Estimated by a model fitted to DFT

Task: estimate the ML-estimated HSE result for a pair made of a Re dopant on a Hf site and a N dopant on an O site in monoclinic HfO$_2$ (remark: shallow levels aren't counted).
Answer: transition level above valence band (+8/+7) 0.15 eV